A fitted model's guesses for materials that may not exist:

ML-r²SCAN with HSE06's shift run on Sb₀.₆₂Te₀.₂Se₀.₁₈ glass (remark: a learned potential made the glass; this method failed a lab check) finished: predicted Tauc gap = 0.39 eV
ML-r²SCAN with HSE06's shift run on Ge₀.₂₁As₀.₄₁Te₀.₃₈ glass (remark: a learned potential made the glass; this method failed a lab check) finished: predicted Tauc gap = 0.65 eV
ML-r²SCAN with HSE06's shift run on amorphous As31Ge6Se63 (remark: a learned potential made the glass; this method failed a lab check) finished: predicted Tauc gap = 1.64 eV
ML-r²SCAN with HSE06's shift run on amorphous Al57Mg43 oxynitride with 9% N (remark: a learned potential made the glass; this method failed a lab check) finished: predicted Tauc gap = 4.45 eV
ML-r²SCAN with HSE06's shift run on Ag₀.₀₄Ge₀.₅₉Te₀.₃₇ glass (remark: a learned potential made the glass; this method failed a lab check) finished: predicted Tauc gap = 0.27 eV
ML-r²SCAN with HSE06's shift run on Ti₀.₃₇W₀.₃₂Nb₀.₃₁O₂.₄₇₅ glass (remark: a learned potential made the glass; this method failed a lab check) finished: predicted Tauc gap = 4.02 eV
ML-r²SCAN with HSE06's shift run on Ge₀.₄₃Te₀.₃₁Se₀.₂₆ glass (remark: a learned potential made the glass; this method failed a lab check) finished: predicted Tauc gap = 0.61 eV
ML-r²SCAN with HSE06's shift run on amorphous Hf61Sr30Zr5Al4 oxide (remark: a learned potential made the glass; this method failed a lab check) finished: predicted Tauc gap = 5.49 eV
ML-r²SCAN with HSE06's shift run on La₀.₆₄Sc₀.₃₆O₁.₅ glass (remark: a learned potential made the glass; this method failed a lab check) finished: predicted Tauc gap = 5.10 eV
ML-r²SCAN with HSE06's shift run on Ge₀.₁₃Sb₀.₃₆Te₀.₂₁Se₀.₃ glass (remark: a learned potential made the glass; this method failed a lab check) finished: predicted Tauc gap = 0.72 eV
ML-r²SCAN with HSE06's shift run on Si₀.₆₅Zn₀.₂₄Zr₀.₁₁O₁.₇₆ glass (remark: a learned potential made the glass; this method failed a lab check) finished: predicted Tauc gap = 5.57 eV
ML-r²SCAN with HSE06's shift run on LaBaCaOxNy glass (La:Ba:Ca = 60:35:5, O:N = 87:13) (remark: a learned potential made the glass; this method failed a lab check) finished: predicted Tauc gap = 2.95 eV
ML-r²SCAN with HSE06's shift run on Ge₀.₆₄Ti₀.₃₆O₂ glass (remark: a learned potential made the glass; this method failed a lab check) finished: predicted Tauc gap = 4.67 eV
ML-r²SCAN with HSE06's shift run on Ga₀.₂₃Ge₀.₂₇As₀.₁₉Se₀.₃₁ glass (remark: a learned potential made the glass; this method failed a lab check) finished: predicted Tauc gap = 0.88 eV
ML-r²SCAN with HSE06's shift run on amorphous Zr49Pt21Al17Si13 oxide (remark: a learned potential made the glass; this method failed a lab check) finished: predicted Tauc gap = 4.47 eV
ML-r²SCAN with HSE06's shift run on Y₀.₅₂Si₀.₃₁Ta₀.₁₇O₁.₈₂₅ glass (remark: a learned potential made the glass; this method failed a lab check) finished: predicted Tauc gap = 5.36 eV